Estimates, from a fitted model

Columns: ML-estimated heat of formation [eV/atom]; ML-estimated atomic volume [Å³]
Na2P2O4 is -2.23 13.8
Cs6K9Tb2Au3Cl30 is -1.88 32
Cu3AsO4 is -0.92 12.2
Ga3I4Br3O13 is -0.94 17.8
Ca(AlH4)2 (space group P-3m1) is -0.22 11.5
monoclinic SmH5S2O8 (space group P2_1/c) is -1.64 11.0
IrSn3 is -0.30 22
Sc5Mn24 is -0.16 14.1